Estimated by a model fitted to DFT

wurtzite AlN, complex of As in place of one N atom and a La_Al substitution
functional: ML-estimated HSE06
remark: shallow levels aren't counted
+1/0 level, VBM-referenced: 1.68 eV

β-Ga2O3, Mo on Ga's site next to Ti on Ga's site
functional: estimated HSE06
remark: shallow levels aren't counted
thermodynamic +2/+1 level above the valence band: 2.76 eV

2H-WSe2, Cu_i defect with Cu occupying one W site as its nearest neighbour
functional: ML-HSE06
remark: shallow levels aren't counted
location of ε(0/-1) above the valence band edge: 0.45 eV

monoclinic HfO2, nearest-neighbor pair of a Mn_i interstitial and a V_O vacancy
functional: ML-predicted HSE06
remark: shallow levels aren't counted
ε(-2/-3) above the valence band maximum: 5.59 eV

3C-SiC (F-43m), complex of a Cr atom occupying a C site and a F interstitial
functional: ML-predicted HSE06
remark: shallow levels aren't counted
location of ε(+1/0) above the valence band edge: 1.47 eV

zircon, ZrSiO4, Ge on Si's site next to Ta on Si's site
functional: estimated HSE06
remark: shallow levels aren't counted
transition level above valence band (0/-1): 5.35 eV

HfZrO4 (Pc), Na_Zr substitutional defect immediately neighbouring the F_O substitutional defect, an ordered alloy
functional: ML-HSE06
remark: shallow levels aren't counted
+1/0 level, VBM-referenced: 0.74 eV

HfSiO4 (I41/amd), B_Si substitutional defect as a nearest neighbour of substitutional Ba on the Hf site
functional: ML-HSE06
remark: shallow levels aren't counted
location of ε(+1/0) above the valence band edge: 0.74 eV

alpha-Al2O3 (R-3c), Fe on Al's site next to N on O's site
functional: estimated HSE06
remark: shallow levels aren't counted
energy of the +1/0 transition above the valence band top: 1.47 eV

hexagonal BN, calcium on the boron site paired with the boron vacancy
functional: estimated HSE06
remark: shallow levels aren't counted
position of the +1/0 level above the VBM: 1.31 eV

tungstenite (WS2) (P63/mmc), extra Ni atom between lattice sites as a nearest neighbour of the Y-on-W substitution
functional: ML-estimated HSE06
remark: shallow levels aren't counted
(-1/-2) level measured from the valence band maximum: 1.21 eV

wurtzite GaN, substitutional Ti on the Ga site and substitutional Sb on the Ga site side by side
functional: estimated HSE06
remark: shallow levels aren't counted
+3/+2 level, VBM-referenced: 1.91 eV

monoclinic ZrO2 (P21/c), Ge on Zr's site next to W on Zr's site
functional: estimated HSE06
remark: shallow levels aren't counted
energy of the -2/-3 transition above the valence band top: 5.12 eV

alpha-quartz SiO2 (P3221), Ca_Si-N_O pair
functional: estimated HSE06
remark: shallow levels aren't counted
+1/0 level, VBM-referenced: 2.38 eV

InGaZnO4 (P2/m), scandium at an indium site paired with an extra, interstitial manganese atom, an ordered alloy
functional: ML-HSE06
remark: shallow levels aren't counted
+3/+2 ionization level above the VBM: 1.07 eV

β-Si3N4, H_i interstitial next to a Mn interstitial
functional: ML-HSE06
remark: shallow levels aren't counted
+1/0 ionization level above the VBM: 2.74 eV

rhombohedral perovskite LaAlO3, first-neighbour pair formed by the Cl-on-O substitution and C at a site normally held by Al
functional: ML-estimated HSE06
remark: shallow levels aren't counted
-1/-2 charge-state transition energy above the VBM: 5.12 eV

hexagonal La2O3 (P-3m1), nearest-neighbor pair of an extra, interstitial iron atom and an Al_La substitution
functional: estimated HSE06
remark: shallow levels aren't counted
transition level for +4/+3 relative to the VBM: 1 eV

ZB GaAs, first-neighbour pair formed by F occupying one As site and a vacant As site
functional: ML-HSE06
remark: shallow levels aren't counted
transition level above valence band (0/-1): 0.95 eV

zinc-blende GaP, vacancy of P next to interstitial Ni
functional: estimated HSE06
remark: shallow levels aren't counted
location of ε(-2/-3) above the valence band edge: 2.13 eV

cuprite Cu2O, Ge substituting for Cu as a nearest neighbour of Sn on the Cu sublattice
functional: estimated HSE06
remark: shallow levels aren't counted
transition level for +1/0 relative to the VBM: 1.19 eV

orthorhombic Si2N2O, missing silicon atom beside arsenic in place of one nitrogen atom
functional: estimated HSE06
remark: shallow levels aren't counted
thermodynamic charge transition level (0/-1) from the valence band: 3.26 eV

diamond cubic Si (Fd-3m), interstitial Cu next to interstitial O
functional: ML-HSE06
remark: shallow levels aren't counted
transition level for +1/0 relative to the VBM: 1.07 eV

bixbyite In2O3, Be on In's site next to Mo on In's site
functional: surrogate HSE06
remark: shallow levels aren't counted
thermodynamic charge transition level (+2/+1) from the valence band: 2.06 eV